Estimates from a network trained on simulations

Calculations on Y2InAgSe4 (space group P1) with ML-DFT (PBEsol) yield a bulk modulus K of 45 GPa. With ML-r²SCAN+rVV10 with HSE06 band edges, we obtain for Cl on the S site (ClS) in Rb2S2 (rubidium disulfide) (space group P-62m, No. 189) (remark: further charges may be stable) a (+1/0) CTL above the VBM of 0.7 eV. Calculations on Fe–Si–B glass (78 at.% Fe, 8 at.% Si and 14 at.% B) with ML-DFT (r2SCAN) (remark: a learned potential made the glass) yield an energy of formation from the elements of 0.0 eV per atom. Calculations on the (10-1) surface of Gd2Si2O7 (space group C2/m) (from the bulk band edges) with ML-DFT (r2SCAN) yield a valence band maximum below the vacuum level of 7.1 eV. With ML-r²SCAN+rVV10, we obtain for bilayer Ta3IrSe8 (remark: this method failed a lab check) a W_sep of 0.34 J/m2. Calculations on the Nb3TeI7 bilayer with ML-r²SCAN+rVV10 (remark: this method failed a lab check) yield a W_sep of 0.26 J/m2. Calculations on HgBe3O4 (space group I-4m2, No. 119) with ML-DFT (r2SCAN) yield an ε(0) of 12. Calculations on Ta2V3Cu35 (space group Cmce) with ML-DFT (r2SCAN) yield a bulk modulus K of 162 GPa. Calculations on HfCrBi8S4 (space group R-3m, No. 166) with ML-r²SCAN+rVV10 yield a bulk modulus K of 37 GPa. Calculations on Be on the Ga site (BeGa) in YGa7N8 (space group Cm, No. 8) (under the most favorable growth conditions for the defect) with ML-r²SCAN with HSE06 band edges (remark: further charges may be stable) yield a defect formation energy at mid-gap of 1.4 eV. With ML-DFT (r2SCAN), we obtain for SrAu2Zn2Pd (space group P-3m1, No. 164) an elastic shear modulus of 29 GPa. Calculations on Si–Se glass (11 at.% Si and 89 at.% Se) with an ML model of a learned potential yield a density of 3.8 g/cm³.